Mg2MnTaO6 (magnesium manganese tantalum oxide) [P1, triclinic] / ML-r2SCAN+U / zero point energy: 71 meV/atom
EuNiF5 (europium nickel fluoride) [C2/c, monoclinic] / ML-r2SCAN+U / electron density of states mass: 20 m_e
La3NiGe3Rh [R3m, rhombohedral] / ML-DFT-r2SCAN / elastic constant (C12): 62 GPa
Ga12H8Br2GeN2 [C2/c, monoclinic] / ML-r2SCAN + SOC / valence spin splitting coefficient α: 0.000 eV Å
Zn-Rh-Cu compound Zn2Rh3Cu [P-3m1, trigonal] / ML-DFT-r2SCAN / interband ε2 (2 eV): 16
pentamolybdenum trisilicide [I4/mcm, tetragonal], neutral vacancy on the Mo sublattice (VMo), Mo-rich limit / ML-DFT-r2SCAN / change of net moment: 0.0 μB
NbWMo4 [C2/m] / ML-DFT-r2SCAN / hydrostatic bulk modulus: 263 GPa
La2NiPo2Au2F10 [P3, trigonal] / ML-DFT-r2SCAN / hole mass (along c): 6 m_e
Sc2TiSi3W15 [I41/a] / ML-DFT-r2SCAN / interband ε2 (5 eV): 15
Sr-Ca-Mg-Ir compound SrCa2MgIr [P4/mmm, tetragonal] / ML-DFT-r2SCAN / spin polarisation of current: -6 %
PaTe2O8F [P-3m1, trigonal] / ML-r2SCAN + SOC / r2SCAN gap with the coupling: 2.5 eV
Ca2Ni4AlP3 (calcium nickel aluminum phosphide) [Imma, orthorhombic] / ML-DFT-r2SCAN / resistivity times mean free path along best axis: 12 ×10⁻¹⁶ Ω m²